Machine-learning estimates, not calculations

ZnTe, 0 state of Ru in interstitial configuration, zinc-blende by ML-estimated r2SCAN → migration barrier 0.85 eV
3C-SiC, Ti atom at an interstitial site, q = +2 by ML-predicted HSE06 → energy barrier for diffusion (excluding formation) 2.28 eV
Ge, Ga_i(+3), diamond-cubic by estimated HSE06 → diffusion barrier 0.84 eV
Si in Fd-3m, Sn on the Si site paired with a Si vacancy, q = +1, diamond-cubic by estimated HSE06 → hopping barrier for long-range diffusion 1.76 eV
GeO2 in P42/mnm, interstitially diffusing Co [+1], rutile by ML-r2SCAN → migration enthalpy 0.58 eV
zinc-blende InP, Al_i in the +3 charge state by ML-estimated r2SCAN → energy barrier for diffusion (excluding formation) 1.46 eV
BAs in F-43m, Be_B bound to a nearest-neighbour B vacancy in charge state +2, zinc-blende by ML-estimated r2SCAN → diffusion barrier 3.07 eV
BeO, Cl_O + V_O complex in charge state +1, wurtzite by ML-predicted HSE06 → migration barrier 5.19 eV
SnO2 in P42/mnm, diffusing Fe interstitials [+3], rutile by surrogate r2SCAN → activation energy for migration 0.76 eV